## tungsten trioxide (WO3) [P21/c], substitutional F on the O site (F_O), growth conditions most conducive to defect formation
ML-r²SCAN with HSE06 band edges results
remark: further charges may be stable
defect formation energy E^f for a mid-gap Fermi level: -1.42 eV

## Cs2RbHg2F7 [I4/mmm]
ML-DFT (r2SCAN) results
remark: without LO-TO splitting
top zone-centre optical mode: 407 cm^-1

## YRh2/ZnSe(110) metal-semiconductor junction
ML-r²SCAN with HSE06 band edges results
remark: this method failed a lab check
E_c − E_F at the interface: 0.60 eV

## Ag on 4H-SiC(0001)
ML-DFT (r2SCAN) results
specific interfacial energy: 2.07 J/m^2

## Sr8Mg21Zn3In8 [Pmma]
ML-DFT-PBEsol results
shear elastic modulus: 21.9 GPa

## Ag2SnPd6Pt3 [C2/m]
ML-DFT (r2SCAN) results
Drude plasma frequency: 4.07 eV

## Sr2CuPS [P21/m]
ML-DFT (r2SCAN) results
electron effective mass m*: 0.64 m_0

## Ba3CaFe2Bi3O15 [P3121], Ba_Ca + Ca_Ba antisite pair, charge: 0
ML-DFT (r2SCAN) results
formation energy of a close antisite pair: 0.84 eV

## CaRu3C [Pm-3m]
ML-DFT (r2SCAN) results
bulk modulus B_0: 208 GPa

## Ru2W2AlC3 [P63/mmc], (10-12) facet
ML-DFT (r2SCAN) results
workfunction: 4.70 eV

## HfGe on CdS(10-10)
ML-DFT (r2SCAN) results
specific interfacial energy: -0.23 J/m^2

## Rb2IrCl2F4 [C2/m], T = 300 K
ML-DFT (r2SCAN) results
isotopically pure κ_ph: 0.85 W/mK

## KTbSe4 [P4/nbm], (001) facet, from the bulk band edges
ML-r²SCAN+rVV10 results
remark: 4f levels left out
E_vac − E_VBM: 1.72 eV

## Se solute in Mo at 550 K
ML-DFT (r2SCAN) results
ΔG_seg (bulk → GB): -1.49 eV

## Os5Ir [Cmmm]
ML-DFT (r2SCAN) results
predicted E_g: 0.00 eV

## Al0.625Ga0.375P0.375Sb0.625/In0.5625Ga0.4375As0.0625P0.9375 interface on a (110) Ge substrate
ML-HSE06 + spin-orbit coupling results
remark: this method failed a lab check
valence band offset of the first layer with respect to the second layer: 0.79 eV